# Surrogate-model predictions for real and hypothetical materials (not simulated directly)

Hg4SbSi3 in No. 7, (001) surface
functional: ML-r²SCAN
surface energy: 0.30 J/m²

Fe6Pt in No. 148
functional: ML-r²SCAN
shear modulus: 76 GPa

C7H6Ga2S5 in No. 148
functional: ML-r²SCAN+rVV10
mean electron mass: 2.76 electron masses

amorphous (Ta2O5)0.53(Sc2O3)0.47
functional: ML-r²SCAN
remark: a learned potential made the glass
estimated gap with tail states: 3.79 eV

zircon-type gadolinium vanadate, (100) surface, from the bulk band edges
functional: ML-r²SCAN
ionization potential: 7.94 eV

monolayer GaS on Ir(111)
functional: ML-r²SCAN+rVV10 with HSE06 band edges
remark: this method failed a lab check
electron barrier: 0.92 eV

Cu3TaO4 in No. 197, temp. 300 K
functional: ML-r²SCAN+U
isotopically pure lattice thermal conductivity: 1.41 W/(m K)

Fe6Co4Ge5 in No. 111
functional: ML-r²SCAN
mean linear thermal expansion at 300 K: 13.3 ppm/K